Estimates, from a fitted model

# ML-estimated volume resistivity [μΩ cm]; ML-estimated bulk modulus [GPa]; ML-estimated highest phonon frequency [cm⁻¹]
EuRu2Se2: 190 71 244
SnRu₃: 44 230 219
MnCr₂N: 120 170 534
HoNi₂B₂N: 43 200 977
CuPRh: 71 170 395
Ir₀.₇₉Re₀.₂₁: 11 360 180
Ce2Lu2Mg [P4/mbm]: 90 35 180
Nb5Ge2.96Si0.04B: 71 200 522
Tm₆Si₇Ni₁₆: 90 150 376
YGa3: 19 73 217
Al₂In₈Se [P4₂/mnm]: 38 45 222
Pb0.9In0.1: 53 40 89.0
ScAuP: 80 120 336
PrNi₃N: 68 150 498
Hf₂Pt₃Pb₅: 150 110 148
SrZrP: 74 63 309
SrInPd: 27 57 169
Na(RhSe)₂: 200 64 259
EuNi4P2: 90 130 388
FePt2Zr2: 120 180 235
Nb₀.₇Ta₁.₃C₀.₉₂: 27 260 645
NdCoPb₅: 55 57 167
Pt₃Si: 90 240 360
NdAlNi3: 46 110 337
PrRe6ZnMo3B3: 80 260 566
EuCrSb3: 150 53 220
Eu₀.₉₅Fe₃MnSb₁₂: 190 80 247
Tb4InNi2Ge4: 100 90 249
NbAl₂: 40 140 415
CTeZr₂: 40 140 523
Ce₄N₃: 150 100 419
Co1.26Pt0.74: 11 220 246